crystal; symmetry; theory; result
CdBaAs2O7; P-1, triclinic; ML-DFT (r2SCAN); electron effective mass m* 0.42 m₀
Ga2Pt2PdY; P-3m1, trigonal; ML-DFT (r2SCAN); heat of formation -0.98 eV per atom